Estimates for ideal, clean interfaces

Crystal	Method	Remark	Result
film of cubic TaC(100) on cubic spinel ZnAl2S4(100)	surrogate r2SCAN+rVV10	this method failed a lab check: work of separation	interface separation energy 0.82 J/m2
film of body-centered cubic W(111) on cubic K2Se(110)	surrogate r2SCAN+rVV10	this method failed a lab check: work of separation	interface separation energy 1.13 J/m2
C2/m Nb2Se(001) on Pnma Ni2Si(101)	surrogate r2SCAN+rVV10	-	interface separation energy 1.99 J/m2
CuZn(110) on an anti-anatase-structured Mo2N(100) substrate	surrogate r2SCAN+rVV10	this method has passed no lab check, and failed one on pairs that react	work of interfacial separation per unit area 2.79 J/m2
Pbcn V2C(110) on Im-3m V(100)	surrogate r2SCAN+rVV10	-	interface separation energy 4.86 J/m2
Na(110) on an antifluorite-structured Na2O(111) substrate	surrogate r2SCAN+rVV10	this method failed a lab check: a work of adhesion's change between two substrates	work of interfacial separation per unit area 0.28 J/m2
film of rhombohedral Ti5Al2C3(0001) on hexagonal LiO(0001)	surrogate r2SCAN+rVV10	this method failed a lab check: work of separation	interface separation energy 10.67 J/m2
film of tetragonal MnF2(100) on cubic ErAuSn(110)	surrogate r2SCAN+rVV10	-	interface separation energy 1.63 J/m2
film of cubic Fe4N(111) on CaCu5-type ThIr5(0001)	surrogate r2SCAN+rVV10	-	interface separation energy 5.78 J/m2
film of MAX-phase Zr2InN(0001) on CrSi2-type NbGe2(10-10)	surrogate r2SCAN+rVV10	-	interface separation energy 3.5 J/m2
Pmmn Cu3Sn(100) on Im-3m Nb(100)	surrogate r2SCAN+rVV10	-	interface separation energy 3.24 J/m2
Fm-3m Cs2TeBr6(111) on R-3m Bi2Te3(0001)	surrogate r2SCAN+rVV10	-	interface separation energy 0.21 J/m2
Pb(001) on ReO3(110) (rhenium trioxide structure)	surrogate r2SCAN+rVV10	this method has passed no lab check, and failed one on pairs that react	work of interfacial separation per unit area 0.55 J/m2
film of hexagonal Pt2Ge(10-10) on cubic Ag2O(110)	surrogate r2SCAN+rVV10	this method failed a lab check: work of separation	interface separation energy 2.22 J/m2
film of cubic TiPtGe(110) on tetragonal Tb2O2Te(103)	surrogate r2SCAN+rVV10	-	interface separation energy 1.65 J/m2
film of body-centered cubic Ta(100) on cubic antiperovskite Sr3BiN(100)	surrogate r2SCAN+rVV10	this method failed a lab check: work of separation	interface separation energy 1.53 J/m2
film of hexagonal WC(10-10) on inverse perovskite Ti3AlN(111)	surrogate r2SCAN+rVV10	-	interface separation energy 5.43 J/m2
film of cubic TmAu(100) on PbFCl-type NdSF(001)	surrogate r2SCAN+rVV10	this method failed a lab check: work of separation	interface separation energy 1.97 J/m2
film of rhombohedral PdCoO2(0001) on TiO2(100) (P42/mnm)	surrogate r2SCAN+rVV10	this method failed a lab check: work of separation	interface separation energy 1.73 J/m2
film of cubic Mo3Ge(100) on rhombohedral MgCN2(01-12)	surrogate r2SCAN+rVV10	this method failed a lab check: work of separation	interface separation energy 1.26 J/m2
P63/mmc Mg(0001) on Pca21 CoAsS(120)	surrogate r2SCAN+rVV10	this method failed a lab check: work of separation	interface separation energy 1.38 J/m2
Pm-3n Nb3Au(100) on P6222 NbGe2(10-10)	surrogate r2SCAN+rVV10	-	interface separation energy 4.04 J/m2
film of tetragonal Bi2O2Se(112) on tetragonal BaMoO4(101)	surrogate r2SCAN+rVV10	-	interface separation energy 0.64 J/m2
film of hexagonal Ta4AlC3(0001) on tetragonal CuInSe2(110)	surrogate r2SCAN+rVV10	this method failed a lab check: work of separation	interface separation energy 2.49 J/m2